Estimated by a model fitted to DFT

With estimated r2SCAN+rVV10, we obtain for orthorhombic Nb<sub>5</sub>B<sub>6</sub>(010) on a cubic AlSb(110) substrate (remark: this method failed a lab check: work of separation) an ideal work of separation (W<sub>sep</sub>) of 2.95 J/m².